At the ML-HSE06 hybrid DFT level, HISZr [R3m] shows a predicted band gap of 2.40 eV.
According to ML-HSE06 hybrid DFT, ordered PdTe1.5S0.5 [P-3m1] has a predicted band gap of 0.00 eV.
At the ML-DD-RSH-CAM level, CN2Nd2S2 [P-3m1] (remark: 4f levels left out) shows a predicted band gap of 4.64 eV.
At the ML-DD-r2SCANH with spin-orbit coupling level, As3Cd2Hg2S6Sb3Te7 [Ima2] shows a predicted band gap of 1.07 eV.
According to ML-HSE06 hybrid DFT, CrFe3Mn8O24Zn6 [P-1] has a predicted band gap of 1.56 eV.
According to ML-HSE06 hybrid DFT, F7InZr [Cmmm] has a predicted band gap of 7.60 eV.
At the ML-HSE06 hybrid DFT level, Hg4MnAl2S8 [I-4m2] shows a predicted band gap of 1.92 eV.
According to ML-HSE06 hybrid DFT, AuBaScTe3 [Pnma] has a predicted band gap of 0.91 eV.